Learned estimates of DFT results for possibly hypothetical materials (not simulated directly).

| Compound | Symmetry | System | Method | Result |
|---|---|---|---|---|
| barium hafnium ruthenium oxide (BaHf7RuO16) | P1 | (10-2) surface | an ML model of the study of adsorption in HSE06 (starting from r2SCAN's structures) | adsorption energy of OH by HSE06 -0.3 eV |
| Pd6In5Ga | Cmmm | (101) surface | ML-RPBE | adsorption energy of OH by RPBE 0.3 eV |
| calcium lead oxide (CaPb3O4) | P-62c | (10-10) surface | ML-r2SCAN meta-GGA | adsorption energy of H2O by r2SCAN -0.8 eV |
| Mg3ZrRh3 intermetallic | Cmmm | (001) surface | an ML model of the study of adsorption in HSE06+D4 (starting from r2SCAN's structures) | adsorption energy of CO by HSE06+D4 -1.7 eV |
| tungsten aluminum silicide (W3Al2Si4) | C2 | (011) surface | an ML model of the study of adsorption in HSE06 (starting from r2SCAN's structures) | adsorption energy of OH by HSE06 -1.2 eV |
| LiZn12 intermetallic | I4/mmm | (110) surface | ML-RPBE | adsorption energy of CO by RPBE -0.3 eV |
| LaY6Ga5Fe3 intermetallic | Cm | (001) surface | ML-RPBE | adsorption energy of O by RPBE -2.3 eV |
| GdCuTa2 intermetallic | Cmcm | (131) surface | ML-RPBE | adsorption energy of N by RPBE -2.4 eV |